Neural-network predictions for materials that may not exist (not first-principles results).

Q: What does ML-DFT-r2SCAN give for a neutral Na-site vacancy (V_Na) in BiCu2Na4P (Amm2, #38) (Na-rich)?
A: The formation energy is 1.27 eV.

Task: estimate the ML-r²SCAN+rVV10 result for a neutral Mg vacancy in Hg4MgSe5 (I-4m2) (Mg-rich).
Answer: formation energy 4.25 eV

Q: What does ML-DFT-r2SCAN give for a neutral Ge-site vacancy (V_Ge) in Cu4Ge2Hf3 (P-62m, #189) (Ge-rich)?
A: The formation energy is 3.28 eV.

Task: estimate the ML-DFT-r2SCAN result for a neutral S-site vacancy (V_S) in Al5As3S3 (Pmm2, #25) (S-rich).
Answer: formation energy 3.35 eV

Q: What does ML-r²SCAN+U give for a neutral O-site vacancy (V_O) in CaCrFeO4 (Imma, #74) (O-rich)?
A: The formation energy is 4.76 eV.

Q: What does ML-DFT-r2SCAN give for a neutral Co vacancy in CoSi2 (P6/mmm) (Co-rich)?
A: The formation energy is 1.61 eV.

Q: What does ML-DFT-r2SCAN give for a neutral O-site vacancy (v_O) in O5SbV (C2/c, #15) (O-rich)?
A: The formation energy is 2.80 eV.

Q: What does ML-r²SCAN+rVV10 give for a neutral Y-site vacancy (V_Y) in AuTe2Y6 (Pnma, #62) (Y-rich)?
A: The formation energy is 1.41 eV.

Q: What does ML-DFT-r2SCAN give for a neutral O-site vacancy (V_O) in K2MgMo2O8·2H2O (P-1, #2) (O-rich)?
A: The formation energy is 4.00 eV.

Q: What does ML-DFT-r2SCAN give for a neutral Mn-site vacancy (V_Mn) in GeIr2Mn (Fm-3m, #225) (Mn-rich)?
A: The formation energy is 0.89 eV.

Task: estimate the ML-DFT-r2SCAN result for a neutral Zr-site vacancy (V_Zr) in NiSn2Zr (P4/nmm, #129) (Zr-rich).
Answer: formation energy 2.40 eV

Task: estimate the ML-DFT-r2SCAN result for a neutral O-site vacancy (v_O) in Ba2O9V3 (Cc, #9) (O-rich).
Answer: formation energy 3.41 eV

Q: What does ML-DFT-r2SCAN give for a neutral N-site vacancy (V_N) in BiN64Ta63 (Fm-3m, #225) (N-rich)?
A: The formation energy is -0.31 eV.

Task: estimate the ML-DFT-r2SCAN result for a neutral O-site vacancy (v_O) in K11O36V12 (C2, #5) (O-rich).
Answer: formation energy 0.01 eV

Q: What does ML-DFT-r2SCAN give for a neutral Y-site vacancy (V_Y) in RuY3 (Pnma, #62) (Y-rich)?
A: The formation energy is 2.49 eV.

Q: What does ML-DFT-r2SCAN give for a neutral O-site vacancy (V_O) in La3O6Sc (R-3, #148) (O-rich)?
A: The formation energy is 6.75 eV.

Q: What does ML-DFT-r2SCAN give for a neutral Pu vacancy in Sc4PuN5 (Immm) (Pu-rich)?
A: The formation energy is 4.39 eV.

Q: What does ML-DFT-r2SCAN give for a neutral O-site vacancy (V_O) in pyrochlore O7Pr2Sn2 (O-rich)?
A: The formation energy is 4.81 eV.

Task: estimate the ML-DFT-r2SCAN result for a neutral N-site vacancy (V_N) in CaN4Zr3 (Pm-3m, #221) (N-rich).
Answer: formation energy 3.75 eV

Q: What does ML-DFT-r2SCAN give for a neutral Al-site vacancy (V_Al) in Al4Ga2Sr (Cmmm, #65) (Al-rich)?
A: The formation energy is 0.50 eV.

Task: estimate the ML-DFT-r2SCAN result for a neutral O vacancy in ScPoO (P4/nmm) (O-rich).
Answer: formation energy 6.03 eV

Task: estimate the ML-DFT-r2SCAN result for a neutral O-site vacancy (V_O) in LaO4Ta (P21/c, #14) (O-rich).
Answer: formation energy 6.39 eV

Task: estimate the ML-DFT-r2SCAN result for a neutral Cr-site vacancy (V_Cr) in B4Cr3Ta2 (C2/m, #12) (Cr-rich).
Answer: formation energy 2.35 eV

Q: What does ML-r²SCAN+rVV10 give for a neutral Ca-site vacancy (V_Ca) in CaMg2MnS4 (I4/mmm, #139) (Ca-rich)?
A: The formation energy is 5.57 eV.